{"compound": "Pd₄Tl₄K₂Cs", "space_group": "#20", "method": "ML-DFT (r2SCAN)", "formation energy [eV per atom]": -0.23}